Surrogate-model predictions

Task: estimate the surrogate r2SCAN+rVV10 result for Pnma LaInO3 (100) covered by I4/mmm Pt2Si (100) (remark: this method failed a lab check: work of separation).
Answer: work of separation per unit area 1.65 J/m²

Q: What does surrogate r2SCAN+rVV10 give for P6_3/mmc MoS2 (0001) covered by P4/nmm BaHI (001)?
A: The work of separation per unit area is 0.19 J/m².

Q: What does surrogate r2SCAN+rVV10 give for Cmcm V2B3 (010) covered by Fdd2 Y3Ge5 (001)?
A: The work of separation per unit area is 4.4 J/m².

Task: estimate the surrogate r2SCAN+rVV10 result for P2_1/c LaVO4 (001) covered by Fm-3m NbN (100) (remark: this method failed a lab check: work of separation).
Answer: work of separation per unit area 1.62 J/m²

Task: estimate the surrogate r2SCAN+rVV10 result for CoAl (110)/V-terminated V3Si (001) (A15 structure) (remark: this method has passed no lab check, and failed one on pairs that react).
Answer: interface separation energy 3.75 J/m²

Task: estimate the surrogate r2SCAN+rVV10 result for R-3m Bi2Se3 (0001) covered by P6_3/mmc GaSe (0001).
Answer: work of separation per unit area 0.22 J/m²

Q: What does surrogate r2SCAN+rVV10 give for Fm-3m Ag (111) covered by P6_3/mmc Ta4AlC3 (0001)?
A: The work of separation per unit area is 3.18 J/m².

Q: What does surrogate r2SCAN+rVV10 give for Os (0001)/B-terminated ReB2 (0001) (rhenium diboride structure) (remark: this method has passed no lab check, and failed one on pairs that react)?
A: The interface separation energy is 4.64 J/m².